Estimated by a model fitted to DFT

crystal, theory, remark, result
hexagonal Co(0001)/orthorhombic NaAlF4(010) interface, ML-estimated r2SCAN+rVV10, this method failed a lab check: work of separation, work of separation (WoS) 0.31 J m⁻²
MoN(0001) with a Sc(0001) overlayer, ML-estimated r2SCAN+rVV10, "this method has passed no lab check, and failed one on pairs that react", interfacial cleavage energy 5.32 J m⁻²